1. GeS2 in I-42d, As on S's site, in the growth that favours it most: ML-r2SCAN with HSE06 band edges (remark: further charges may be stable) formation energy ΔEf with the Fermi level at the center of the bandgap 1.16 eV
2. AgCuZnSiTe4 in I-4, no. 82, Zn(Cu) center, optimal growth conditions for forming the defect: ML-r2SCAN+rVV10 with HSE06 band edges (remark: further charges may be stable) formation energy ΔEf with the Fermi level at the center of the bandgap 0.62 eV